| crystal | method | remark | W_sep [J/m^2] |
|---|---|---|---|
| P2_13 CoSi(100)/R-3m RbLuO2(0001), lattice match 3 | ML-r²SCAN+rVV10 | this method failed a lab check | 0.42 |
| Pm-3m FeCo(110) on Fm-3m CdO(100) | ML-r²SCAN+rVV10 | this method failed a lab check | 1.95 |
| Fm-3m Ca(110)/Pnma GeSe(100) | ML-r²SCAN+rVV10 | this method failed a lab check | 1.87 |
| P6/mmm NbAu2(11-20) on Fm-3m BaF2(111) | ML-r²SCAN+rVV10 | this method failed a lab check | 0.89 |
| Cmcm InBr(110)/R-3m Bi2Te2Se(0001) | ML-r²SCAN+rVV10 | this method failed a lab check | 0.28 |
| R-3m B13C2(01-12)/Pnma Ni2Si(001) | ML-r²SCAN+rVV10 | this method failed a lab check | 3.95 |
| I4/mmm TaNi2(001) on P21/c La2Si2O7(011) | ML-r²SCAN+rVV10 | this method failed a lab check | 1.09 |
| Fm-3m Ir(110)/P4/mmm TaRu(101) | ML-r²SCAN+rVV10 | this method failed a lab check | 5.74 |
| Fm-3m NaCl(100)/F-43m GaN(110) | ML-r²SCAN+rVV10 | this method failed a lab check | 0.55 |
| P63/mmc Sr(0001) on Cmcm Ca3VN3(100) | ML-r²SCAN+rVV10 | this method failed a lab check | 0.88 |
| Fm-3m TaN(100)/I4/mmm OsAl2(001) | ML-r²SCAN+rVV10 | this method failed a lab check | 2.87 |
| I4_1/amd ThSiO4(110)/R-3m GaGeTe(0001) | ML-r²SCAN+rVV10 | this method failed a lab check | 0.28 |
| Pm-3m Na3OCl(100)/Fm-3m PbSe(110), lattice match 2 | ML-r²SCAN+rVV10 | this method failed a lab check | 0.83 |
| R-3m SrSn2As2(0001) on P-3m1 HfSe2(0001) | ML-r²SCAN+rVV10 | this method failed a lab check | 0.36 |
| Pnma TaVO5(100) on Pnnm PtGe2(110) | ML-r²SCAN+rVV10 | this method failed a lab check | 0.54 |
| Fd-3m ScNi2(110)/P6_3/mmc PdTe(10-10) | ML-r²SCAN+rVV10 | this method failed a lab check | 2.81 |
| Fm-3m NaF(100) on P63cm YInO3(10-10) | ML-r²SCAN+rVV10 | this method failed a lab check | 0.77 |
| P6_3/mmc SrCuAs(0001)/P6_3/mmc Nb4AlC3(0001) | ML-r²SCAN+rVV10 | this method failed a lab check | 1.30 |
| Pnma SrZnO2(001)/Fddd RuAl2(111) | ML-r²SCAN+rVV10 | this method failed a lab check | 2.03 |
| P6_3/mmc Ta2GaC(0001)/C2/m SrBi2O4(100) | ML-r²SCAN+rVV10 | this method failed a lab check | 1.79 |
| R-3 NiTiO3(0001)/F-43m AlSb(111)B | ML-r²SCAN+rVV10 | this method failed a lab check | 1.69 |
| P-3m1 HfTe2(0001)/Cmcm ZrGe2(010) | ML-r²SCAN+rVV10 | this method failed a lab check | 1.13 |
| P6_3/mmc C(0001)/Fm-3m KF(100) | ML-r²SCAN+rVV10 | this method failed a lab check | 0.25 |
| P-3m1 HfTe2(0001)/Fm-3m Th(100) | ML-r²SCAN+rVV10 | this method failed a lab check | 1.43 |